# Output of a DFT surrogate for possibly hypothetical materials (not calculations)

In(101) on Y-terminated aluminium diboride-structured YB2(0001) / ML-r2SCAN+rVV10 (remark: this method failed a lab check) / interface separation energy 2.18 J m-2
TiAl(101) on Al-ended V2AlC(0001) (211 MAX structure) / ML-r2SCAN+rVV10 (remark: this method failed a lab check) / interface separation energy 3.23 J m-2
Cr(110) on orthorhombic perovskite-structured LaGaO3(100) / ML-r2SCAN+rVV10 (remark: this method failed a lab check) / interface separation energy 2.48 J m-2
Pt(001) on TiO2(001) (brookite type) / ML-r2SCAN+rVV10 (remark: this method failed a lab check) / interface separation energy 1.30 J m-2